According to ML-DFT-r2SCAN, Mg3Si2GeN6 [Pna21] has an electron Frohlich coupling of 0.8.

According to ML-r2SCAN+rVV10 and r2SCAN, ordered Zn₀.₅Cd₀.₅Se [I-42d, #122] has an electron Frohlich coupling of 0.4.

At the ML-DFT-r2SCAN level, perovskite InSmO₃ shows an electron Frohlich coupling of 1.9.

At the ML-DFT-r2SCAN level, BiOSe [I4/mmm, #139] shows an electron Frohlich coupling of 0.9.

According to ML-DFT-r2SCAN, MnBa₂Ge₂O₇ [P-42₁m, #113] has an electron Frohlich coupling of 2.4.

According to ML-DFT-r2SCAN, Mo₂ScAlO₈ [C2/c, #15] has an electron Frohlich coupling of 2.7.

According to ML-DFT-r2SCAN, LuNaF₄ [I4₁/a, #88] has an electron Frohlich coupling of 4.

According to ML-DFT-r2SCAN, LaMnSbO6 [P312] has an electron Frohlich coupling of 5.

According to ML-DFT-r2SCAN, VNdO₄ [I4₁/amd, #141] has an electron Frohlich coupling of 2.7.

According to ML-DFT-r2SCAN, Sn₅Cd₂TiSr₂O₁₆ [C2/m, #12] has an electron Frohlich coupling of 1.9.

At the ML-DFT-r2SCAN level, BaBiO₅As [P-1, #2] shows an electron Frohlich coupling of 3.3.

At the ML-DFT-r2SCAN level, In₂MgCu₂Se₅ [Cm, #8] shows an electron Frohlich coupling of 0.17.